Surrogate-model predictions

- Ti2AlC(0001) (P63/mmc) on top of YSi2(001) (I41/amd): surrogate r2SCAN+rVV10 work of separation W_sep 3.71 J m-2
- Mo(111) (Im-3m) on top of MgPd(100) (Pm-3m): surrogate r2SCAN+rVV10 work of separation W_sep 3.76 J m-2
- ScSe(100) (Fm-3m) on top of Pb2ZrTiO6(110) (I4mm) [perovskite (100)]: surrogate r2SCAN+rVV10 (remark: this method failed a lab check: work of separation) work of separation W_sep 0.9 J m-2
- Im-3m Nb(100) on Cmcm InI(111): surrogate r2SCAN+rVV10 (remark: this method failed a lab check: work of separation) work of separation W_sep 1.73 J m-2
- P-31m Ta2N(0001) on P63/mmc Re(10-11): surrogate r2SCAN+rVV10 work of separation W_sep 6.6 J m-2
- WSi2(101) (I4/mmm) on top of MoTe2(001) (P21/m): surrogate r2SCAN+rVV10 work of separation W_sep 0.63 J m-2
- TiH2(101) (I4/mmm) on top of Ta(111) (Im-3m): surrogate r2SCAN+rVV10 work of separation W_sep 2.99 J m-2
- TmTl(100) (Pm-3m) on top of LaPd3(100) (Pm-3m): surrogate r2SCAN+rVV10 work of separation W_sep 3.58 J m-2
- Th(100) (Fm-3m) on top of Nb3B4(001) (Immm): surrogate r2SCAN+rVV10 work of separation W_sep 3.34 J m-2
- IrO2(110) (P42/mnm) on top of HfSe3(001) (P21/m): surrogate r2SCAN+rVV10 (remark: this method failed a lab check: work of separation) work of separation W_sep 0.7 J m-2
- Fm-3m GdSb(100) on Cmcm HfSi2(010): surrogate r2SCAN+rVV10 work of separation W_sep 2.17 J m-2
- Pr2O2Te(103) (I4/mmm) on top of LuNiSb(110) (F-43m): surrogate r2SCAN+rVV10 work of separation W_sep 1.17 J m-2
- SrPd2(111) (Fd-3m) on top of Ta2C(0001) (P-3m1): surrogate r2SCAN+rVV10 work of separation W_sep 2.72 J m-2
- Y2C3(100) (I-43d) on top of HfC(100) (Fm-3m): surrogate r2SCAN+rVV10 work of separation W_sep 1.63 J m-2
- SnTe(110) (Fm-3m) on top of ThS2(100) (Pnma): surrogate r2SCAN+rVV10 work of separation W_sep 0.43 J m-2
- V(110)/TiO2(001) (brookite type) interface: surrogate r2SCAN+rVV10 (remark: this method failed a lab check: a work of adhesion's change between two substrates) work of separation W_sep 2.86 J m-2
- CuAu(101)/TaN-terminated ε-Fe2N-type Ta2N(−12−11) interface: surrogate r2SCAN+rVV10 (remark: this method has passed no lab check, and failed one on pairs that react) work of separation W_sep 3.12 J m-2
- Fm-3m Pt(100) on P63/m Ba4Ta2O9(10-10): surrogate r2SCAN+rVV10 (remark: this method failed a lab check: work of separation) work of separation W_sep 0.8 J m-2
- Hf(10-10) (P63/mmc) on top of YbPd(111) (Pm-3m): surrogate r2SCAN+rVV10 work of separation W_sep 3.29 J m-2
- Si(110) (Fd-3m) on top of NbRuSb(110) (F-43m): surrogate r2SCAN+rVV10 work of separation W_sep 2.71 J m-2
- Ru5Si3(110) (Pbam) on top of BaSrTi2O6(100) (I4mm) [perovskite (110)]: surrogate r2SCAN+rVV10 (remark: this method failed a lab check: work of separation) work of separation W_sep 1.73 J m-2
- ZrTe3(10-1) (P21/m) on top of GaN(110) (F-43m): surrogate r2SCAN+rVV10 (remark: this method failed a lab check: work of separation) work of separation W_sep 0.73 J m-2
- SrMoO4(001) (I41/a) on top of NaInS2(10-14) (R-3m): surrogate r2SCAN+rVV10 work of separation W_sep 0.68 J m-2
- PdCu3(110) (Pm-3m) on top of CrN(100) (Fm-3m): surrogate r2SCAN+rVV10 (remark: this method failed a lab check: work of separation) work of separation W_sep 2.12 J m-2
- PrPt2(110) (Fd-3m) on top of CsBr(110) (Pm-3m): surrogate r2SCAN+rVV10 (remark: this method failed a lab check: work of separation) work of separation W_sep 0.7 J m-2
- P63/mmc Zr(0001) on Pnma LaScO3(100): surrogate r2SCAN+rVV10 (remark: this method failed a lab check: work of separation) work of separation W_sep 2.12 J m-2
- NdSe(100) (Fm-3m) on top of Sb2TeSe2(0001) (R3m): surrogate r2SCAN+rVV10 (remark: this method failed a lab check: work of separation) work of separation W_sep 0.74 J m-2
- Zr(0001)/Zr-terminated 211 MAX-type Zr2SnC(0001) interface: surrogate r2SCAN+rVV10 (remark: this method has passed no lab check, and failed one on pairs that react) work of separation W_sep 3.48 J m-2
- HfN(100) (Fm-3m) on top of Ra(110) (Im-3m): surrogate r2SCAN+rVV10 work of separation W_sep 0.68 J m-2
- ZrB2(10-11) (P6/mmm) on top of Li2AgSb(110) (F-43m): surrogate r2SCAN+rVV10 (remark: this method failed a lab check: work of separation) work of separation W_sep 1.86 J m-2
- HgIn(01-12) (R-3m) on top of RbTmS2(10-14) (R-3m): surrogate r2SCAN+rVV10 (remark: this method failed a lab check: work of separation) work of separation W_sep 0.72 J m-2
- MgPd(111) (Pm-3m) on top of BaMg2As2(0001) (P-3m1): surrogate r2SCAN+rVV10 (remark: this method failed a lab check: work of separation) work of separation W_sep 2.19 J m-2